Estimates for ideal, clean interfaces

InAs(111)A [F4̄3m]/Al₄C₃(0001) [R3̄m] interface
functional: estimated r2SCAN+rVV10
work of separation (WoS): 0.43 J m⁻²

DyH₂(111) [Fm3̄m]/Tm₂O₂S(0001) [P3̄m1] interface
functional: estimated r2SCAN+rVV10
remark: this method failed a lab check: work of separation
work of separation (WoS): 2.35 J m⁻²

Zr₃Te(110) [I4̄]/Cu₃VSe₄(110) [P4̄3m] interface
functional: estimated r2SCAN+rVV10
remark: this method failed a lab check: work of separation
work of separation (WoS): 2.78 J m⁻²

I41/amd Mo2N(001) on Fm-3m LiI(111)
functional: estimated r2SCAN+rVV10
remark: this method failed a lab check: work of separation
work of separation (WoS): 0.63 J m⁻²

P-6m2 TaN(10-10) on Pnma YCuS2(100)
functional: estimated r2SCAN+rVV10
remark: this method failed a lab check: work of separation
work of separation (WoS): 0.32 J m⁻²

Mo(111) [Im3̄m]/SiGe(110) [F4̄3m] interface
functional: estimated r2SCAN+rVV10
remark: this method failed a lab check: work of separation
work of separation (WoS): 3.93 J m⁻²

I222 Ag2BaSnS4(001) on P21 HfZrO4(001) [ferroelectric hafnia (100)]
functional: estimated r2SCAN+rVV10
work of separation (WoS): 0.72 J m⁻²

Ir(100) [Fm3̄m]/Pd₂₀Te₇(011̄2) [R3̄] interface
functional: estimated r2SCAN+rVV10
work of separation (WoS): 3.71 J m⁻²

Nb₅Te₄(110) [I4/m]/ZrS₂(0001) [P3̄m1] interface
functional: estimated r2SCAN+rVV10
remark: this method failed a lab check: work of separation
work of separation (WoS): 0.38 J m⁻²

Fm-3m Pd(100) on P63/mmc Ru(10-11)
functional: estimated r2SCAN+rVV10
work of separation (WoS): 4.71 J m⁻²

NbRu(111) [P4/mmm]/Zr(0001) [P6₃/mmc] interface
functional: estimated r2SCAN+rVV10
work of separation (WoS): 4.65 J m⁻²

InBi(102) [P4/nmm]/CdAs₂(110) [I4₁22] interface
functional: estimated r2SCAN+rVV10
remark: this method failed a lab check: work of separation
work of separation (WoS): 0.9 J m⁻²

LuNbO₄(010) [C2/c]/ZrO₂(100) [Pca2₁] interface
functional: estimated r2SCAN+rVV10
work of separation (WoS): 2.93 J m⁻²

I41/amd Sn(110) on Fm-3m Rb2O(111)
functional: estimated r2SCAN+rVV10
remark: this method failed a lab check: work of separation
work of separation (WoS): 0.45 J m⁻²

ZnSnP₂(110) [I4̄2d]/Sb₂Se₃(100) [Pnma] interface
functional: estimated r2SCAN+rVV10
work of separation (WoS): 0.39 J m⁻²

LaZn(110) [Pm3̄m]/Nb₃Te₄(101̄0) [P6₃/m] interface
functional: estimated r2SCAN+rVV10
work of separation (WoS): 1.7 J m⁻²